Estimates, from a fitted model

For each compound: ML-estimated thermal conductivity [W/(m K)]; ML-estimated highest zone-center phonon frequency [cm⁻¹]; ML-estimated melting point T_m [K]; ML-estimated Debye characteristic temperature [K]
MoPrAs3 is 5.6 286 1591 299
Ag3GeBi7Se13 is 0.460 203 942 161
SnTiS3 is 1.22 376 1136 248
NaEuTe2 is 1.61 145 1270 160
bismuth arsenide is 6.3 152 716 173
Zr3Ce2Cs2Se10 is 0.70 266 1558 167
Co2Pb6Rb5Cl21 is 0.465 266 708 152
Mg2EuAs2 is 4.72 263 1737 305
BiZnAg is 20.3 138 694 147
GaAs0.94Bi0.06 is 12.5 269 1305 324
AuCuSeS is 1.51 323 888 183
GdHf3F15 is 2.39 659 1184 327
CdY6Gd2Ca8O21 is 1.67 661 2151 467
C2/c NaAlW2O8 is 2.44 988 1313 387
NiIn2O4 is 7.1 657 2030 409
Ca0.48Sr0.52F2 is 4.35 353 1550 418